Machine-learning estimates (not first-principles results)

We ran ML-r²SCAN on the LaBi/HfO2 interface, interfacial oxygen 4.5 nm⁻² (remark: a learned potential made the glass) and found that its unrelaxed W_sep is 3.17 J/m².
When the Ru3Ni/ZrO2 interface is calculated with ML-r²SCAN (remark: a learned potential made the glass), the unrelaxed W_sep is 2.05 J/m².
We ran ML-r²SCAN on the Ta3Au/HfO2 interface (remark: a learned potential made the glass) and found that its unrelaxed W_sep is 2.59 J/m².
When the crystalline TaVN2/SiO2 interface is calculated with ML-r²SCAN (remark: a learned potential made the glass), the unrelaxed W_sep is 1.15 J/m².
When the largely disordered LaMg/HfO2 interface, interfacial oxygen 2 nm⁻² is calculated with ML-r²SCAN (remark: a learned potential made the glass), the unrelaxed W_sep is 3.35 J/m².
We ran ML-r²SCAN on the Pd3In/Al2O3 interface (remark: a learned potential made the glass) and found that its unrelaxed W_sep is 0.85 J/m².
We ran ML-r²SCAN on the crystalline Ru3Al/ZrO2 interface, interfacial oxygen 7 nm⁻² (remark: a learned potential made the glass) and found that its unrelaxed W_sep is 2.53 J/m².
We ran ML-r²SCAN on the largely disordered BaW/HfO2 interface (remark: a learned potential made the glass) and found that its unrelaxed W_sep is 2.68 J/m².
When the GaMg/Al2O3 interface is calculated with ML-r²SCAN (remark: a learned potential made the glass), the unrelaxed W_sep is 1.56 J/m².
When crystalline NbAlC2 on amorphous HfO2 is calculated with ML-r²SCAN (remark: a learned potential made the glass), the unrelaxed W_sep is 2.75 J/m².
When the Sb3Al/SiO2 interface is calculated with ML-r²SCAN (remark: a learned potential made the glass), the unrelaxed W_sep is 0.28 J/m².
When the TiZn/Al2O3 interface, interfacial oxygen 2 nm⁻² is calculated with ML-r²SCAN (remark: a learned potential made the glass), the unrelaxed W_sep is 2.51 J/m².
We ran ML-r²SCAN on the W3Ca/Al2O3 interface (remark: a learned potential made the glass) and found that its unrelaxed W_sep is 2.23 J/m².
We ran ML-r²SCAN on the Ti3Ca/HfSiO4 interface (remark: a learned potential made the glass) and found that its unrelaxed W_sep is 2.61 J/m².
We ran ML-r²SCAN on the NbSc/Al2O3 interface (remark: a learned potential made the glass) and found that its unrelaxed W_sep is 4.12 J/m².
We ran ML-r²SCAN on the Re3Zr/HfO2 interface, interfacial oxygen 7 nm⁻² (remark: a learned potential made the glass) and found that its unrelaxed W_sep is 3.44 J/m².